Properties predicted by machine learning for known or invented materials (not first-principles results):

ML-r²SCAN run on La2Fe12In5 in R3m finished: largest atomic moment = 2.96 μB
ML-r2SCAN+U run on BaCu2PdO4 in Ama2 finished: largest atomic moment = 0.70 μB